Values estimated by a neural network for real and hypothetical materials (not first-principles results)

Calculations on ordered Tl$_{2}$SiTe$_{2.5}$S$_{0.5}$ (C222) with ML-r2SCAN+rVV10 yield a direction-averaged phonon thermal conductivity of the isotopically pure crystal at 300 K from the Boltzmann transport equation with r2SCAN of 0.268 W/(m·K).
With ML-DFT-r2SCAN, we obtain for GaRa$_{3}$LiO$_{6}$ (R-3c) (evaluated at temperature T = 300 K) a κ$_{L}$ (isotopically pure) of 1.87 W/(m·K).